Estimates for ideal, clean interfaces

{"formula": "Cmcm VB(111) on R-3m RbHoS2(0001)", "xc": "surrogate r2SCAN+rVV10", "remark": "this method failed a lab check: work of separation", "work of separation [J/m²]": 0.36}
{"formula": "hexagonal K3Bi(10-10) with a hexagonal TaB2(0001) overlayer", "xc": "surrogate r2SCAN+rVV10", "remark": "this method failed a lab check: work of separation", "work of separation [J/m²]": 0.9}
{"formula": "tetragonal Hf3Ge(100) with a tetragonal InBi(001) overlayer", "xc": "surrogate r2SCAN+rVV10", "work of separation [J/m²]": 2.04}
{"formula": "Fm-3m ZrN(100) on Pm-3m YPt3(110)", "xc": "surrogate r2SCAN+rVV10", "work of separation [J/m²]": 3.19}
{"formula": "cubic InAs(111)A with a tetragonal BaO2(110) overlayer", "xc": "surrogate r2SCAN+rVV10", "work of separation [J/m²]": 0.56}
{"formula": "cubic RhSi(111) with a hexagonal Ni3N(10-11) overlayer", "xc": "surrogate r2SCAN+rVV10", "work of separation [J/m²]": 4.11}
{"formula": "tetragonal IrO2(100) with a cubic YAg(111) overlayer", "xc": "surrogate r2SCAN+rVV10", "work of separation [J/m²]": 6.07}
{"formula": "orthorhombic AlGaN2(100) [wurtzite (11-20)] with a cubic LaRh2(110) overlayer", "xc": "surrogate r2SCAN+rVV10", "remark": "this method failed a lab check: work of separation", "work of separation [J/m²]": 2.15}
{"formula": "cubic NiAl(110) with a hexagonal LaCu2(10-10) overlayer", "xc": "surrogate r2SCAN+rVV10", "work of separation [J/m²]": 2.73}
{"formula": "tetragonal Ca4Bi2O(001) with a cubic ScSb(100) overlayer", "xc": "surrogate r2SCAN+rVV10", "remark": "this method failed a lab check: work of separation", "work of separation [J/m²]": 0.56}
{"formula": "Pm-3m HoMg(110) on Fm-3m Rb2Te(110)", "xc": "surrogate r2SCAN+rVV10", "remark": "this method failed a lab check: work of separation", "work of separation [J/m²]": 0.54}
{"formula": "cubic InTe(111) with a cubic HoHg(100) overlayer", "xc": "surrogate r2SCAN+rVV10", "work of separation [J/m²]": 2.5}